Values estimated by a neural network for materials that may not exist (not simulated directly):

Calculations on the point defect S_N in silicon nitride (Si₃N₄) (Fd-3m, cubic) with ML-DFT-HSE06 (remark: further charges may be stable) yield a transition level above valence band (+1/0) of 4.5 eV.
With ML-r²SCAN with HSE06's shift, we obtain for a-Ti₀.₂₂Sn₀.₀₆Ge₀.₄₅Se₀.₂₇ (remark: a learned potential made the glass; this method failed a lab check) a predicted Tauc gap of 1.2 eV.
Calculations on Ba₂Cu₇Sn₃TiZn (P-62m, hexagonal) with ML-r²SCAN+rVV10 yield a predicted band gap of 0.0 eV.
With ML-r²SCAN+rVV10, we obtain for BaCu₇K₃S₆ (Pnma, orthorhombic) a mean linear thermal expansion at 300 K of 21 ppm/K.
Calculations on the point defect Te_B in BCoTe₂ (I-42d, tetragonal) (in the growth that favours it most) with ML-r²SCAN with HSE06 band edges (remark: further charges may be stable) yield a formation energy with Fermi level in mid gap of 2.5 eV.
With ML-r²SCAN+rVV10, we obtain for a-Te₀.₈₄Ba₀.₁₆O₁.₈₄ (remark: a learned potential made the glass) a formation energy of -1.4 eV/atom.
With ML-r²SCAN+rVV10, we obtain for a (001)-oriented surface of Ba₅Bi₃Ga₆NaO₂₂ (P1, triclinic) an ionization energy of 5.3 eV.
With ML-r²SCAN+rVV10 with HSE06 band edges, we obtain for R3c Ag3AsS3(11-20) on P63/mmc CaIn2P2(0001) a valence offset (film less substrate) of -0.6 eV.
Calculations on Ir₂Ni₃O₁₈Pt₃Sb₄ (R3c, rhombohedral) with ML-r²SCAN+U, with HSE06's ε∞ yield a static permittivity of 14.
With ML-r²SCAN+rVV10, we obtain for Ba₈H₂O₇Te₄U₂ (P3, trigonal) a hole mass of 19 m_e.
With ML-r²SCAN+D3, we obtain for amorphous As32Ga6Se62 (remark: a learned potential made the glass) a formation energy of -0.1 eV/atom.
Calculations on a (110)-oriented surface of AgCuMgSe₄Si (I-4, tetragonal) with ML-RPBE yield an adsorption energy of H by RPBE of 0.7 eV.
With ML-DFT-r2SCAN, we obtain for the Al₂O₃–W₃Rh interface (remark: a learned potential made the glass) a unrelaxed work of separation of 2.2 J/m².
With ML-DFT-r2SCAN, we obtain for Nb3Sn on AlGaAs2(001) an interface energy of 0.6 J/m².
With ML-DFT-r2SCAN, we obtain for a (001)-oriented surface of CaFe₃Mn₃O₁₂Re (Pm, monoclinic) a surface energy of 1.1 J/m2.
Calculations on the (010) surface of Hf2O3Se (Pcca) with ML-DFT-r2SCAN yield an ionization energy of 6.7 eV.
Calculations on the (10-17) surface of Y6HfZrAg6N12F4 (R3m) with ML-r²SCAN+rVV10 yield a work function of 4.1 eV.
With ML-DFT-r2SCAN, we obtain for Br in Pd at 850 K a free energy of segregation to grain boundaries of -0.7 eV.
Calculations on the (001) surface of Y3Au2Zn2Si4 (Immm) with ML-DFT-r2SCAN yield a work function of 3.6 eV.
Calculations on the GaAs₀.₅Sb₀.₅/In₀.₂₅Ga₀.₇₅As heterojunction grown on GaSb(001) with ML-HSE06+SOC (remark: this method failed a lab check) yield a hole barrier from the first layer into the second of 0.2 eV.
With ML-r²SCAN with HSE06's shift, we obtain for amorphous silicon hafnium zinc oxynitride (Hf/(Si+Hf+Zn) = 0.26, Zn/(Si+Hf+Zn) = 0.22, N/(N+O) = 0.28) (remark: a learned potential made the glass; this method failed a lab check) a predicted Tauc gap of 4.3 eV.
With ML-r²SCAN+U, we obtain for FeIrNaO₆ (C2, monoclinic) a hole mass of 7 m_e.
With ML-DFT-HSE06, we obtain for Zn on Te's site in Mg3ZnTe4 (P-43m) (remark: further charges may be stable) a transition level above valence band (+1/0) of 1.5 eV.
Calculations on the Rb₂ZnCl₄ (001) [Pnma]/Bi₂S₃ (100) [Pnma] heterojunction with ML-r²SCAN+rVV10 with HSE06 band edges yield a valence offset (film less substrate) of -1.6 eV.